Properties predicted by machine learning for known or invented materials (not calculations).

Au<sub>2</sub>Ga<sub>3</sub> [P4/mbm, No. 127] by ML-DFT (r2SCAN) -> √⟨v_F²⟩ 9.7 ×10⁵ m/s
C<sub>5</sub>Cu<sub>4</sub>Ir<sub>3</sub> [C2/m, No. 12] by ML-DFT (r2SCAN) -> R at λ = 450 nm 45.1 %
B<sub>4</sub>CeFH<sub>2</sub>O<sub>8</sub> [Cc, No. 9] by ML-r2SCAN+U shifted to the HSE06 gap -> photon energy hν at the 1 per micron onset of direct absorption 6.60 eV
SmSF (001) (P4/nmm)/ScPtSb (100) (F-43m) interface by ML-r2SCAN+rVV10 with HSE06 band edges (remark: 4f levels left out) -> conduction-band edge of SmSF above that of ScPtSb -1.33 eV
Rh4Ir3B6 [C2/m] by ML-DFT (r2SCAN) -> C<sub>33</sub> 378 GPa
Ag<sub>5</sub>AlS<sub>4</sub>(100) slab [P-42<sub>1</sub>m, No. 113] by ML-DFT (r2SCAN) -> azimuthally averaged tensile surface stress 0.01 N/m
TbAgS2 [P21/c], at 300 K by ML-DFT (r2SCAN) -> lattice thermal conductivity of a polycrystal with 100 nm grains 0.96 W/m·K
LaMg<sub>2</sub>Sn<sub>2</sub> [Cmcm, No. 63] by ML-DFT (r2SCAN) -> R at λ = 650 nm 61.1 %
Sn6V6Er [P6/mmm] by ML-DFT (r2SCAN) -> D(E<sub>F</sub>) 0.291 per eV per atom
Ta<sub>2</sub>O<sub>5</sub> (100) (C2/c) with a Co (111) (Fm-3m) overlayer by ML-r2SCAN+rVV10 -> shortest interatomic distance across the interface 1.98 Å
BaCl<sub>10</sub>Gd<sub>2</sub>Ra [P2<sub>1</sub>3, No. 198] by ML-r2SCAN+rVV10 -> Young modulus 38.1 GPa
BaCuS<sub>3</sub>Y [R32, No. 155] by ML-DFT (r2SCAN) -> sub-gap reflectivity R 0.182